Surrogate-model predictions

crystal  functional  work of separation [J/m²]
B1 KI(100)/cubic RbF(100)  estimated r2SCAN+rVV10  0.2